A fitted model's guesses for possibly hypothetical materials (not first-principles results).

Compound & Symmetry & Theory & Remark & Estimated gap slope with log volume [eV] \\
\hline
Cl1 F5 P1 W1 & P2$_{1}$/m, No. 11 & ML-r²SCAN+rVV10 & - & -0.06 \\
Be2 Ca1 P1 Sb1 & Pmn2$_{1}$, No. 31 & ML-r²SCAN+rVV10 & - & 1.94 \\
double perovskite Gd$_{2}$MgIrO$_{6}$ & - & ML-r2SCAN & - & 0.64 \\
Ag2 Ca1 O8 W2 & I4$_{1}$/acd, No. 142 & ML-r²SCAN+U & - & 2.97 \\
Ni1 O4 Ti1 Zn1 & Imma, No. 74 & ML-r²SCAN+U & - & 1.87 \\
As2 Mn1 Na2 S5 & Cmce, No. 64 & ML-r2SCAN & - & 1.56 \\
C$_{6}$H$_{6}$MgN$_{8}$O$_{4}$ & C2/c, No. 15 & ML-r²SCAN+rVV10 & - & 1.13 \\
Ba4Be6Ge6As11P5 & C2 & ML-r2SCAN & - & 1.09 \\
Er1 O9 P3 & C222$_{1}$, No. 20 & ML-r2SCAN & 4f levels left out & -3.40 \\
N1 Na1 O1 Si1 & Pna2$_{1}$, No. 33 & ML-r2SCAN & - & -8.21 \\
O7 Si2 Sr3 & Ima2, No. 46 & ML-r2SCAN & - & -4.67 \\
Si2H6Cl6S2 & Cc & ML-r²SCAN+rVV10 & - & 0.98 \\
Cl5 Sn2 Tl1 & I4/mcm, No. 140 & ML-r²SCAN+rVV10 & - & 1.53 \\
Ge14 H20 O10 Si2 & P-1, No. 2 & ML-r²SCAN+rVV10 & - & 2.17 \\
Co1 O3 Sc1 & Pnma, No. 62 & ML-r²SCAN+U & - & -1.53 \\
Cr1 La1 O6 Se1 & P-31c, No. 163 & ML-r²SCAN+U & - & -1.93 \\
As1 Mg1 O3 & Pnma, No. 62 & ML-r²SCAN+U & - & -1.89 \\
Ba3Al2ZrO8 & P-3m1 & ML-r2SCAN & - & -2.21 \\
Ca2RhAsO6 & P21/c & ML-r2SCAN & - & -3.78 \\
C$_{12}$H$_{8}$Cu$_{2}$Ho$_{4}$S$_{3}$ & P2/c, No. 13 & ML-r²SCAN+rVV10 & 4f levels left out & 0.77 \\
Cs6 S4 Te1 & P6$_{3}$mc, No. 186 & ML-r2SCAN & - & -1.15 \\
Ba2 O3 V1 & P-3m1, No. 164 & ML-r²SCAN+U & - & 2.07 \\
In1 O8 Si2 Ta1 & I-4m2, No. 119 & ML-r2SCAN & - & -7.97 \\
Ge8 H5 La1 O6 & C2/c, No. 15 & ML-r²SCAN+rVV10 & - & 2.52 \\
GaIn3P4 & P-43m & ML-r2SCAN & - & -6.16 \\
As2 H6 O12 P1 Rb3 & P-4m2, No. 115 & ML-r2SCAN & - & -2.15 \\
Cr1 F7 Mo1 & Cmcm, No. 63 & ML-r²SCAN+U & - & -0.16 \\
As1 Cs3 H1 Na1 O5 & I4mm, No. 107 & ML-r2SCAN & - & -3.94 \\
O4 V1 Zr1 & I4$_{1}$/a, No. 88 & ML-r²SCAN+U & - & 1.65 \\
Co2 K3 Li6 O9 Sc1 & P1, No. 1 & ML-r2SCAN & - & 0.40 \\
Na3Sb2I9 & P-3m1 & ML-r²SCAN+rVV10 & - & 1.33 \\
Ca1 Cd2 Hg1 Se4 & I-42m, No. 121 & ML-r²SCAN+rVV10 & - & -1.80 \\